## RuPa3Cs4Se12 [Im-3m]
ML-r2SCAN shifted to the HSE06 gap results
photon energy hν at the 10 per micron onset of direct absorption: 1.0 eV

## Ga2Li2GeTe3S3 [C2], at 300 K
ML-r2SCAN+rVV10 results
median phonon scattering time for heat-carrying modes: 34 ps

## AlFeSi6 [P4/mmm]
ML-r2SCAN meta-GGA results
spin polarization of the density of states at the Fermi level: -22 %

## RbNaCr2In4Cl12 [P42]
ML-r2SCAN+U+rVV10 shifted to the HSE06 gap results
predicted E_onset − Eg: 0.11 eV